Estimates, from a fitted model

ML-estimated polycrystalline shear modulus [GPa]
BaGd2I2O7 | 32.3
Mo5GeB2 | 139
MgAl3 | 27.6
cubic K0.99Ce0.01 (Im-3m) | 0.93
trigonal V3Bi2 (P-3m1) | 32.7
cubic S0.4Te0.6 (I-43m) | 12.1
Gd2BaAl2O7 | 94